ML-r2SCAN+rVV10 gives trigonal C8H2I3BrO4Pb (P31, no. 144) an average electron effective mass of 2.36 mₑ.